# Estimates from a network trained on simulations for possibly hypothetical materials (not calculations)

## R-3m RbErS2(10-14) on Fm-3m TaC(100), fit 2
ML-r2SCAN+rVV10 results
remark: this method failed a lab check
separation work: 0.78 J/m^2

## Fm-3m Cu(111) on Fm-3m RbBr(100), lattice match 2
ML-r2SCAN+rVV10 results
remark: this method failed a lab check
separation work: 0.39 J/m^2

## Pm-3m ZrRu(100) on P63mc ZnO(10-10)
ML-r2SCAN+rVV10 results
remark: this method failed a lab check
separation work: 2.82 J/m^2

## Fm-3m SrS(100) on Fm-3m BaO(100)
ML-r2SCAN+rVV10 results
remark: this method failed a lab check
separation work: 0.54 J/m^2

## P63/mmc Cr2AlC(0001) on P3121 Te(10-10)
ML-r2SCAN+rVV10 results
remark: this method failed a lab check
separation work: 3.11 J/m^2

## Fm-3m Co2FeAl(110) on F-43m ZnS(110), fit 3
ML-r2SCAN+rVV10 results
remark: this method failed a lab check
separation work: 1.59 J/m^2

## P6222 NbSi2(0001) on Cmcm NiB(010)
ML-r2SCAN+rVV10 results
remark: this method failed a lab check
separation work: 3.30 J/m^2

## Fm-3m LaBi(100) on Cmcm MgTi2O5(110)
ML-r2SCAN+rVV10 results
remark: this method failed a lab check
separation work: 0.73 J/m^2

## P63/mmc Na3As(0001) on R-3m CaGa2As2(11-20)
ML-r2SCAN+rVV10 results
remark: this method failed a lab check
separation work: 0.75 J/m^2

## P-3m1 SnS2(0001) on Fm-3m Cu(110), lattice match 2
ML-r2SCAN+rVV10 results
remark: this method failed a lab check
separation work: 1.88 J/m^2

## Pn-3m Cu2O(111) on Fd-3m LaNi2(100)
ML-r2SCAN+rVV10 results
remark: this method failed a lab check
separation work: 3.03 J/m^2

## Cmc2_1 Si2N2O(110) on F-43m GaSb(110)
ML-r2SCAN+rVV10 results
remark: this method failed a lab check
separation work: 0.87 J/m^2

## Pm-3m NdCd(100) on C2/c Y2SiO5(20-1)
ML-r2SCAN+rVV10 results
remark: this method failed a lab check
separation work: 1.39 J/m^2

## I4/mcm SrS2(112) on Fddd Sc2Se3(001)
ML-r2SCAN+rVV10 results
remark: this method failed a lab check
separation work: 0.93 J/m^2

## I-42d MgGeAs2(110) on P4_2/nmc ZrO2(101)
ML-r2SCAN+rVV10 results
remark: this method failed a lab check
separation work: 0.93 J/m^2

## Fm-3m Ag(111) on Fm-3m CaS(100)
ML-r2SCAN+rVV10 results
remark: this method failed a lab check
separation work: 0.74 J/m^2

## P-3m1 TiTe2(0001) on P4/nmm SnO(001)
ML-r2SCAN+rVV10 results
remark: this method failed a lab check
separation work: 0.32 J/m^2

## Ccce AuSn4(010) on Fm-3m BaTe(100)
ML-r2SCAN+rVV10 results
remark: this method failed a lab check
separation work: 0.50 J/m^2

## Fm-3m NiSi2(111) on I4/m Ti5Te4(100)
ML-r2SCAN+rVV10 results
remark: this method failed a lab check
separation work: 0.71 J/m^2

## Pm-3m YZn(110) on Pnma LaBO3(101)
ML-r2SCAN+rVV10 results
remark: this method failed a lab check
separation work: 1.24 J/m^2

## P6_3mc ZnO(0001)B on R-3m LaCuO2(01-12)
ML-r2SCAN+rVV10 results
remark: this method failed a lab check
separation work: 1.46 J/m^2

## Pm-3m LaZn(110) on F-43m BP(111)B
ML-r2SCAN+rVV10 results
remark: this method failed a lab check
separation work: 2.79 J/m^2

## P6_3/mmc V2AlC(0001) on P4/nmm PbBrF(001)
ML-r2SCAN+rVV10 results
remark: this method failed a lab check
separation work: 1.37 J/m^2

## Fm-3m CaTe(100) on I-42d CuInSe2(101), lattice match 2
ML-r2SCAN+rVV10 results
remark: this method failed a lab check
separation work: 0.41 J/m^2

## Pnnm FeAs2(010) on P4/nmm ZrSiS(001)
ML-r2SCAN+rVV10 results
remark: this method failed a lab check
separation work: 0.46 J/m^2

## R-3c RhF3(01-12) on P6_3/mmc Ru(0001)
ML-r2SCAN+rVV10 results
remark: this method failed a lab check
separation work: 2.23 J/m^2

## Pm-3m ZrRu(110) on P2_1/c As2Se3(010)
ML-r2SCAN+rVV10 results
remark: this method failed a lab check
separation work: 2.44 J/m^2

## P4/mmm CuAu(101) on Fd-3m Si(100)
ML-r2SCAN+rVV10 results
remark: this method failed a lab check
separation work: 2.44 J/m^2

## Pm-3m NiAl(110) on Pnma PtSi(011)
ML-r2SCAN+rVV10 results
remark: this method failed a lab check
separation work: 2.51 J/m^2

## P3_121 BiPO4(0001) on R-3m NaRhO2(0001)
ML-r2SCAN+rVV10 results
remark: this method failed a lab check
separation work: 1.79 J/m^2

## Fd-3m LaRu2(111) on P63/m Ba4Ta2O9(0001)
ML-r2SCAN+rVV10 results
remark: this method failed a lab check
separation work: 1.47 J/m^2

## Fm-3m NaI(100) on P-3m1 Mg3Sb2(0001)
ML-r2SCAN+rVV10 results
remark: this method failed a lab check
separation work: 0.46 J/m^2